Neural-network predictions for possibly hypothetical materials (not first-principles results).

Calculations on the a-SiO2/a-HfO2 heterostructure with a ternary oxide interlayer of 75 cation% Sc and 25 cation% Ge with ML-r²SCAN (remark: a learned potential made the glass; this method failed a lab check; the HfO2 is largely crystalline) yield a ΔVth of -0.119 V. With ML-r²SCAN, we obtain for the (1 0 1) surface of tetragonal ordered InAs0.5P0.5 (space group I-42d, No. 122) (from the bulk band edges) an E_vac − E_VBM of 4.98 eV. Calculations on the (2 2 1) surface of cubic Pt2B (space group Fm-3m, No. 225) with an ML model of the study of adsorption in HSE06 (starting from r²SCAN's structures) yield an energy of fluorine adsorption with the Heyd–Scuseria–Ernzerhof (HSE06) functional of -0.70 eV. With ML-r²SCAN, we obtain for the (1 1 0) surface of tetragonal Zr2RuMg2 (space group I4/mmm, No. 139) an E_surf of 1.38 J/m².